Estimates, from a fitted model

For each compound: ML-estimated band gap [electronvolts]; ML-estimated Debye temperature [K]; ML-estimated average volume per atom [Å³]; ML-estimated thermal conductivity [W/m·K]; ML-estimated highest phonon frequency [THz]
monoclinic Cs1.9K0.1Te5 (C2/m, monoclinic) is 0.88 122 42.1 0.56 5.2
Ga0.1In0.9As is 0.48 248 27.3 8.8 7.1
ScCu3S2.97Te0.03 is 1.08 321 16.58 1.31 11
I-42d Cu0.68In0.512Ga0.128Sn0.35Te2 is 0.71 186 30.3 1.43 6.2
Ag2CdSiTe4 is 1.43 163 30.3 0.57 11
CuSe1.5Te0.5 is 0.73 218 21.7 4.25 6.7
ZnSiSb2 is 1.18 280 27.0 12.8 11
tetragonal Cs0.05Li1.95EuGeS4 (I-42m, tetragonal) is 2.52 293 21.0 1.88 13
Ru0.7Os0.3P2 is 0.87 579 14.46 19.6 16
TlLu7Se11 is 1.75 198 26.6 1.28 6.4
Cmcm BaMnSO is 2.33 263 20.9 1.94 16
Ir3BrO4 is 1.56 256 13.71 11.9 20
Ca6ScTa2SbO15 is 4.47 493 12.83 1.63 25
Na0.08Li0.92RhO2 is 1.89 472 9.56 6.8 17
Li0.25Na0.75B15 is 0.54 1127 8.01 41.2 36
Ba3Al2As4 is 1.38 233 29.7 1.23 10